Within ML-r²SCAN, BaPd2C2 in C2/m is found to have a states at the Fermi level of 0.330 per eV per atom. Within ML-r²SCAN, Ta8Ti4Co3Ru15 in I222 is found to have a states at the Fermi level of 0.355 per eV per atom. SrSc6V3Ge9Ir12 in P-3m1 was studied in ML-r²SCAN, where its states at the Fermi level equals 0.319 per eV per atom. Within ML-r²SCAN, Ta3Ni6SnP2 in P-6 is found to have a states at the Fermi level of 0.647 per eV per atom. Within ML-r²SCAN, LaMn3Co2NiW in P4/nmm is found to have a states at the Fermi level of 0.589 per eV per atom. Within ML-r²SCAN, Zn4RhAu3 in P4/mmm is found to have a states at the Fermi level of 0.267 per eV per atom. MgNi3Ga2 in P4/mmm was studied in ML-r²SCAN, where its states at the Fermi level equals 0.470 per eV per atom. Sr6Ca5Cu in Immm was studied in ML-r²SCAN, where its states at the Fermi level equals 1.03 per eV per atom. Within ML-r²SCAN, Tb4CrAl12 in Im-3m is found to have a states at the Fermi level of 0.319 per eV per atom. Within ML-r²SCAN, SrLaAs4Ir2 in Pmmn is found to have a states at the Fermi level of 0.360 per eV per atom. Within ML-r²SCAN, ScZr3Ni8 in R3m is found to have a states at the Fermi level of 0.76 per eV per atom. Within ML-r²SCAN, Ba2Ga7Pt8Se in Pm-3m is found to have a states at the Fermi level of 0.363 per eV per atom. Within ML-r2SCAN+rVV10, NbTa2ZrS8 in Pmm2 is found to have a states at the Fermi level of 0.330 per eV per atom. Within ML-r²SCAN, BaAg4Si2 in Cmmm is found to have a states at the Fermi level of 0.350 per eV per atom. LaSrInZn in Amm2 was studied in ML-r²SCAN, where its states at the Fermi level equals 0.73 per eV per atom. Within ML-r²SCAN, Ba4NbB3N6 in Im-3m is found to have a states at the Fermi level of 0.387 per eV per atom.